Estimates, from a fitted model

For each compound: ML-estimated bulk modulus B [gigapascals]; ML-estimated melting temperature [K]
RbLi₃B₄O₈: 43, 1156
TiFeP: 180, 1967
Ni₀.₉₉₅Ga₀.₀₀₅O: 190, 2200
Ti₆AlSiN₄: 210, 2358
Nb0.77Mo0.23: 190, 2463
Ge₀.₄₄Sn₀.₅₆S: 39, 914
CaSi4: 74, 1213
PrAuO₃: 130, 1705
RbLuH2SeO5: 35, 965
Ba1.9Ni0.1YMn3O6.85: 110, 1873
Ba₀.₉₄FePb₀.₀₆O₂.₆₂: 120, 1720
K2Mg(GeO3)2: 66, 1381
Si₃Te₄: 18, 723
NaNdSe₂: 39, 1649
In₀.₉₆Sb₀.₀₄: 41, 416
LiK₃(CrO₃)₂: 51, 1209